Learned estimates of DFT results for known or invented materials.

[ML-DFT (r2SCAN)] Sr2Hf3Ge5 (Pmmn): plasma frequency = 2.7 eV
[ML-DFT (r2SCAN)] DyAg2Si2 (No. 139): phonon-limited resistivity at 300 K = 12 μΩ cm